Learned estimates of DFT results for materials that may not exist (not calculations)

Crystal & Space group & System & Method & Result \\
\hline
La6PdTe5 (lanthanum palladium telluride) & C2/m, no. 12 & - & ML-r²SCAN & ε′(633 nm) 1.4 \\
CrMn8S4O8 & P-1, no. 2 & (1-10) face & ML-r²SCAN+U & energy of occupied surface states above the valence band maximum 0.182 eV \\
IrInAl2Se2O4 & C2, no. 5 & - & ML-r²SCAN & C33 156 GPa \\
Co12PtRh10Au & Cmmm & - & ML-r²SCAN & lightness (L*) 85.0 \\
Co2SrP2C & I4/mmm, no. 139 & - & ML-r²SCAN & lowest plasma frequency ω_p 2.88 eV \\
Tl3ZrSnSe4I & P21 & - & ML-r²SCAN+rVV10 & total magnetic moment per atom 0.000 μ_B/atom \\
Ge2SrReO6 & Fm-3m, no. 225 & - & ML-r²SCAN & density 6.98 g/cm^3 \\
Cu4In3Al5MgCa6Ge & C2/m, no. 12 & - & ML-r²SCAN & V/N 21.7 Å^3/atom \\
CuZn3O4 & Pmn21 & - & ML-r²SCAN & largest shear piezoelectric modulus d 17.6 pC/N \\
Ba2Ca2YTe & Ima2 & - & ML-r²SCAN+U and HSE06 & magnitude of d_h 2.40 pC/N \\
KBrO3 & R3m, no. 160 & - & ML-HSE & high-frequency polarizability α_∞ 7.1 Å³ per formula unit \\
DyMgPdAg & F-43m & - & ML-r²SCAN & ε′(633 nm) -8.3 \\